Estimates only: a machine-learned model predicted what each named method would give, and no value below is a calculation or measurement. Some random noise has been added.

Question: For the nearest-neighbour pair of a single Te atom replacing C and Bi at a site normally held by C in SiC (F-43m), what is the neutral-pair binding energy (positive when the pair is more stable than its separate neutral parts) in ML-predicted HSE06? Answer: about 0.2 eV.
Using ML-predicted HSE06, we find that the neutral-pair binding energy (positive when the pair is more stable than its separate neutral parts) for a single Al vacancy in AlAs after capturing the H_i defect is 3.5 eV.
Question: For Mo substituting for Zn paired with the Li-on-Zn substitution at nearest-neighbour distance in ZnO, what is the pair binding energy (energy of the isolated neutral defects minus that of the neutral pair) in ML-predicted HSE06? Answer: about 3.6 eV.
As for Hf at a site normally held by Ga adjacent to the Al_i defect in wurtzite GaN, the pair stabilization energy (energy saved by combining two neutral defects into a neutral complex) with ML-predicted HSE06 comes out at about 0.17 eV.
System: a single Mn interstitial immediately neighbouring an interstitial S atom in α-Al2O3; functional: ML-predicted HSE06; pair binding strength (energy by which the neutral pair lies below its separate neutral constituents): about 4.3 eV.
Checked the ML-predicted HSE06 binding energy for the first-neighbour pair formed by one Pd atom in place of a host Ti atom and Sb at a site normally held by O in rutile TiO2 (remark: all defects neutral) and got 3.4 eV.
When Cl at a site normally held by O and a single Na interstitial on neighbouring sites in Sc2O3 is treated with ML-predicted HSE06, the binding energy (drop in energy from two distant neutral defects to one neutral pair) is -0.41 eV.
Going by ML-predicted HSE06, the pair binding energy (energy of the isolated neutral defects minus that of the neutral pair) for one Zn atom in an interstitial position and an interstitial H atom in adjacent positions in the WS2 (P63/mmc) lattice should be 1.19 eV.
Applied to Te on the O sublattice as a nearest neighbour of one H atom in an interstitial position in wurtzite ZnO, ML-predicted HSE06 gives the defect binding energy (pair and separate parts all uncharged, positive means bound) as 0.36 eV.
The predicted binding energy for N at a site normally held by C next to O on a host lattice site in C (Fd-3m) (remark: all defects neutral), using ML-predicted HSE06, is 4.7 eV.
